According to ML-r2SCAN shifted to the HSE06 gap, Cs6AlPdO8 in P1 has a birefringence at long wavelengths of 0.40.

At the ML-r2SCAN meta-GGA level, amorphous B59Co27P9Cu5 (remark: a learned potential made the glass) shows a mean coordination of 9.6.

At the ML-r2SCAN meta-GGA level, Sc2Pt4AlGe in Amm2 shows a width of hyperbolic range of 0.001 eV.

At the ML-r2SCAN meta-GGA level, K2Rb3LiSb3O3F15 in C2/c shows a Poisson ratio of 0.313.

At the ML-r2SCAN meta-GGA level, BaCaMo2O6 in I4/mmm shows a magnon bandwidth of 335 meV.

At the ML-r2SCAN meta-GGA level, Ti2V10Ni12P13 in Fm-3m shows a permittivity at 633 nm (ε2) of 21.6.

At the ML-r2SCAN meta-GGA level, Ba3Ni3Hf4 in R3m shows a Poisson ratio of 0.305.

According to ML-r2SCAN+U, NiTi4(PO4)6 in R-3 has a hole mass (in the ab plane) of 5.4 m_e.

At the ML-r2SCAN+rVV10 shifted to the HSE06 gap level, Cs2ErThCl8 in P1 shows an onset of direct absorption at 1 per μm of 1.69 eV.

At the ML-HSE06 hybrid DFT level, N incorporated on the Se sublattice in CsAs2Se3 in Pnma (remark: further charges may be stable) shows a transition level below conduction band (0/-1) of 1.44 eV.

At the ML-r2SCAN meta-GGA level, Zr3Mn2Pt in P4/mmm shows an absorption of a small sphere in water (700 to 1350 nm) of 4.68 μm²/μm³.

At the ML-r2SCAN meta-GGA level, Al6Ga2Fe3CoPd8 in C2/m shows a transverse sound speed of 2.59 km/s.

At the ML-HSE06 hybrid DFT level, MgZnAl4S8 in F-43m shows a birefringence of 0.000.

At the ML-r2SCAN+rVV10 level, cubic Mo(111) on top of tetragonal SnO2(101), lattice match 3 shows a shortest distance across of 1.93 Å.

At the ML-r2SCAN+rVV10 level, CsPd27Sn9Se18 in P-6m2 shows a magnetic moment of 0.000 μB per atom.

According to ML-r2SCAN meta-GGA, Cu2SbTe2 in R-3m has a permittivity at 633 nm (ε1) of -5.5.

According to ML-r2SCAN meta-GGA, Sc4InCu3Ge8 in Cmcm has a rms Fermi velocity of 5.52 ×10⁵ m/s.

At the ML-r2SCAN meta-GGA level, Sr2TiNi3Sb4 in Cmc2_1 shows a Poisson ratio of 0.294.

At the ML-HSE06 hybrid DFT level, CaBe2CrN4 in Pmn2_1 shows a birefringence of 0.141.

According to ML-r2SCAN+rVV10, HgV4Te8 in F-43m has a states at Fermi level of 0.275 per eV per atom.

According to ML-r2SCAN meta-GGA, Pb2(AsO3)Br in P321 has a predicted least direct gap slope with log volume of 1.00 eV.

At the ML-r2SCAN meta-GGA level, K2Sn(BrO3)6 in R-3 shows a predicted least direct gap of 4.14 eV.

At the ML-r2SCAN+rVV10 level, SrBa8Sb6 in P6_3/m shows a hole mass (in the ab plane) of 1.43 m_e.

According to ML-HSE06 hybrid DFT, Dy2OH4 in R3m (remark: 4f levels left out) has a predicted least direct gap of 2.99 eV.

At the ML-r2SCAN meta-GGA level, Cu2AuZn2 in C2/m shows a least unscreened plasma energy over polarisations of 8.07 eV.

At the ML-r2SCAN meta-GGA level, BaIn6Ga2 in P4/mmm shows a permittivity at 633 nm (ε1) of -26.3.

At the ML-r2SCAN+rVV10 level, PdC6N4H8F6 in Cmmm shows a distance to the next conduction band of 0.48 eV.

At the ML-r2SCAN meta-GGA level, NbSeS in P321 shows a cohesive energy with spin-orbit coupling of 5.10 eV/atom.

According to ML-r2SCAN meta-GGA, La2Pt6AlIn in C2/m has a states at Fermi level of 0.323 per eV per atom.

According to ML-r2SCAN+U, Ca2SnSiO6 in P21/c has a magnetic moment of 0.000 μB per atom.

At the ML-r2SCAN meta-GGA level, Ho2CoIrGa in Imm2 (remark: 4f moments left out) shows a Curie Weiss temperature of 163 K.

At the ML-r2SCAN meta-GGA level, GaC in C2/m shows a states at Fermi level of 0.119 per eV per atom.